| Formula | Space group | Case | Method | E_vac − E_VBM [eV] |
|---|---|---|---|---|
| FeAlGe2O7 (1-10) surface | P-1, triclinic | from the bulk band edges | ML-r²SCAN | 7.8 |
| MgZn2Se2S (110) surface | Cmc21, orthorhombic | from the bulk band edges | ML-HSE06 | 6.7 |
| ScPdSb (311) surface | F-43m, cubic | from the bulk band edges | ML-r²SCAN | 3.7 |
| Zn2Ge2Se3O12 (110) surface | Ima2, orthorhombic | from the bulk band edges | ML-HSE06 | 8.4 |